| formula | symmetry | functional | estimated Eg^dir [eV] |
|---|---|---|---|
| BeSi2As2 | P21/c | ML-HSE06 | 1.42 |
| CsK2RbHg2F12 | #187 | ML-r²SCAN+U | 0.49 |
| Rb3Co(NO3)Cl4 | #68 | ML-r²SCAN+U+rVV10 | 3.42 |
| SrAlSiN3 | #26 | ML-HSE06 | 4.13 |
| MgRa3O4 | #65 | ML-HSE06 | 2.97 |
| Sr2CoSbO6 | #14 | ML-HSE06 | 2.84 |
| Sr3CaV12O32 | #12 | ML-r²SCAN+U | 0.95 |
| ZrSnO3 | #14 | ML-r²SCAN+rVV10 | 2.50 |